Machine-learning estimates

Formula & Space group & Method & Result \\
\hline
Rb6Hf2O7 & P21/c & ML-r²SCAN & minimum phonon thermal conductivity 0.50 W m-1 K-1 \\
C40H24F4As2O8Ru2 & P-1 & ML-r²SCAN+rVV10 & volume magnetization μ_0M 0.02 T \\